Estimated by a model fitted to DFT

Calculations on a complex of Sr at a Hf site and interstitial Fe in baddeleyite-type HfO2 with estimated HSE06 (remark: shallow levels aren't counted) yield a 0/-1 charge-state transition energy above the VBM of 2.87 eV.

Calculations on I substituting for O paired with a vacant Al site in α-Al2O3 with ML-HSE06 (remark: shallow levels aren't counted) yield a ε(+4/+2) referenced to the valence band edge of 0.53 eV.

With estimated HSE06, we obtain for beryllium in place of one zirconium atom next to a silicon atom occupying a zirconium site in monoclinic ZrO2 (remark: shallow levels aren't counted) a thermodynamic -2/-3 level above the valence band of 5.11 eV.

Calculations on the Re_Si-Fe_i complex in alpha-quartz SiO2 (P3221) with estimated HSE06 (remark: shallow levels aren't counted) yield a ε(+2/+1) referenced to the valence band edge of 2.52 eV.